# Predictions of a model fitted to DFT for possibly hypothetical materials (not simulated directly)

[ML-r2SCAN meta-GGA] C2CuGaNb4 [No. 187]: σ_abs/V for a small spherical nanoparticle in water at λ = 400–700 nm = 12.1 μm²/μm³
[ML-r2SCAN+rVV10] Cd3Sb8Sr4 [No. 121]: σ_abs/V for a small spherical nanoparticle in water at λ = 400–700 nm = 16.6 μm²/μm³
[ML-r2SCAN meta-GGA] TiCdSiAs [P4/nmm]: σ_abs/V for a small spherical nanoparticle in water at λ = 400–700 nm = 11.2 μm²/μm³
[ML-r2SCAN meta-GGA] Al2Pd5Pt [No. 55]: σ_abs/V for a small spherical nanoparticle in water at λ = 400–700 nm = 12.8 μm²/μm³
[ML-r2SCAN meta-GGA] N5Sc4Ta [No. 123]: σ_abs/V for a small spherical nanoparticle in water at λ = 400–700 nm = 22.3 μm²/μm³
[ML-r2SCAN meta-GGA] Co6Ga2GdNi2Th [No. 65]: σ_abs/V for a small spherical nanoparticle in water at λ = 400–700 nm = 14.3 μm²/μm³
[ML-r2SCAN meta-GGA] Ti3In3Ir2Rh [C2/m]: σ_abs/V for a small spherical nanoparticle in water at λ = 400–700 nm = 10.3 μm²/μm³
[ML-r2SCAN meta-GGA] AlTi5Y4ZnZr5 [No. 38]: σ_abs/V for a small spherical nanoparticle in water at λ = 400–700 nm = 15.0 μm²/μm³
[ML-r2SCAN meta-GGA] Au2In2Pd3 [No. 12]: σ_abs/V for a small spherical nanoparticle in water at λ = 400–700 nm = 25.1 μm²/μm³
[ML-r2SCAN meta-GGA] GePPd6Sr2 [No. 166]: σ_abs/V for a small spherical nanoparticle in water at λ = 400–700 nm = 20.2 μm²/μm³
[ML-r2SCAN meta-GGA] Au4CaRh2Sr [No. 166]: σ_abs/V for a small spherical nanoparticle in water at λ = 400–700 nm = 19.2 μm²/μm³
[ML-r2SCAN meta-GGA] C2GaSTa4 [No. 187]: σ_abs/V for a small spherical nanoparticle in water at λ = 400–700 nm = 16.7 μm²/μm³
[ML-r2SCAN meta-GGA] SrRhO3 [P63/mmc]: σ_abs/V for a small spherical nanoparticle in water at λ = 400–700 nm = 7.54 μm²/μm³
[ML-r2SCAN meta-GGA] Cu2NiZn2 [No. 12]: σ_abs/V for a small spherical nanoparticle in water at λ = 400–700 nm = 19.5 μm²/μm³
[ML-r2SCAN meta-GGA] FeSrMg2Ir [P4/mmm]: σ_abs/V for a small spherical nanoparticle in water at λ = 400–700 nm = 16.7 μm²/μm³
[ML-r2SCAN meta-GGA] Ag7Ga2In3 [No. 69]: σ_abs/V for a small spherical nanoparticle in water at λ = 400–700 nm = 11.5 μm²/μm³